# Estimates from a network trained on simulations for materials that may not exist

Crystal  Space group  Functional  Resistivity times mean free path along best axis [×10⁻¹⁶ Ω m²]
VZr₂Ru₂  Cmcm  ML-r²SCAN  13.2
Ag₂SnGeTe₄Se₂  Cmcm  ML-r²SCAN  23.3
Sc₅Mg₂C₂Au  P4/mbm  ML-r²SCAN  18.8
Ru2SbTe6  P-31m  ML-r2SCAN+rVV10  23.2
Ca8Mg2Ni  C2/m  ML-r²SCAN  19.0
Ti₃CoAl₂  P6₃/mmc  ML-r²SCAN  19.5
ScZnGaPd₉  C2/m  ML-r²SCAN  12.6
Hf2ZrS  R3m  ML-r²SCAN  21.9